Estimates from a network trained on simulations (not first-principles results).

crystal; symmetry; method; result
LiBi5Hf2(BO3)8; P-1; ML-r²SCAN; clamped-ion permittivity ε_∞ computed with the r2SCAN functional 4.0
Ca24Mg7HgO32 (calcium magnesium mercury oxide); Fmmm; ML-r²SCAN; clamped-ion permittivity ε_∞ computed with the r2SCAN functional 3.5
Sr2NbN3 (strontium niobium nitride); Ama2; ML-r²SCAN; clamped-ion permittivity ε_∞ computed with the r2SCAN functional 5.4
Zn2YSbO6; R3; ML-r²SCAN; high-frequency relative permittivity 4.0
silver gallium oxide; R-3m; ML-HSE06, on the structure from r²SCANh; ε_∞ (HSE06) 5.0
Ba3PbZr2O9; P-3m1; ML-r²SCAN; clamped-ion permittivity ε_∞ computed with the r2SCAN functional 4.6
KNaLiAs (potassium sodium lithium arsenide); Pmn21; ML-HSE06; high-frequency relative permittivity 5.8
Gd2Ni2O5; P-1; ML-r²SCAN+U and HSE06; high-frequency relative permittivity 4.6
CaInBiTe (calcium indium bismuth telluride); R3m; ML-r²SCAN and r²SCAN+rVV10; high-frequency relative permittivity 13
RbY3O5 (rubidium yttrium oxide); Pnma; ML-LDA; high-frequency relative permittivity 3.6
NiC20N2F28; P-1; ML-r²SCAN; clamped-ion permittivity ε_∞ computed with the r2SCAN functional 2.2
hafnium oxysulfide; P213; ML-HSE06, on the structure from r²SCAN+rVV10; ε_∞ (HSE06) 6.1
KZn(CO3)F; P-6c2; ML-r²SCAN; clamped-ion permittivity ε_∞ computed with the r2SCAN functional 2.5
Ga2NiO4 (gallium nickel oxide); Pnma; ML-r²SCAN; high-frequency relative permittivity 4.4
KSr4Si4N8F; P4nc; ML-HSE06; high-frequency relative permittivity 4.0
RaGdCuAs2Se3S3; C2/m; ML-r²SCAN; clamped-ion permittivity ε_∞ computed with the r2SCAN functional 7.7
Cs2Rb4Tb3Nd3Te12; P-3m1; ML-r²SCAN; clamped-ion permittivity ε_∞ computed with the r2SCAN functional 5.9
rubidium tetrachloroaurate; C2/c; ML-r²SCAN and r²SCAN+rVV10; high-frequency relative permittivity 3.2
Ra2VO(SnO4)2; C2/c; ML-r²SCAN+U and HSE06; high-frequency relative permittivity 3.5
Sc3InFeCu3O12; I4; ML-r²SCAN+U and HSE06; high-frequency relative permittivity 7.0
PbMgO3 (lead magnesium oxide); R-3; ML-r²SCAN; clamped-ion permittivity ε_∞ computed with the r2SCAN functional 4.8
LiCaUH8; I-4; ML-r²SCAN+U and HSE06; high-frequency relative permittivity 5.3
NdSm2Pa3S8O4; P4/mmm; ML-r²SCAN; clamped-ion permittivity ε_∞ computed with the r2SCAN functional 9
Rb2Ag2HfTe4; C222; ML-r²SCAN and r²SCAN+rVV10; high-frequency relative permittivity 5.8
BaNiScS3; P-1; ML-r²SCAN; high-frequency relative permittivity 9
Na2ZnSiS4; I-4; ML-HSEsol; high-frequency relative permittivity 4.0
ThP2S6; Immm; ML-r²SCAN; clamped-ion permittivity ε_∞ computed with the r2SCAN functional 5.2
Ba9Nd2Bi4O15F6; R-3; ML-HSE06; high-frequency relative permittivity 3.5
Ga6GeAs4Se5; Imm2; ML-r²SCAN; clamped-ion permittivity ε_∞ computed with the r2SCAN functional 9
Ba4Nb8AlGa7O36; P-1; ML-r²SCAN; clamped-ion permittivity ε_∞ computed with the r2SCAN functional 3.9
Y2Zn2Se5 (yttrium zinc selenide); Pmn21; ML-r²SCAN; high-frequency relative permittivity 6.6
Li2Cu3Ge4O12; P-1; ML-r²SCAN and HSE06; high-frequency relative permittivity 3.2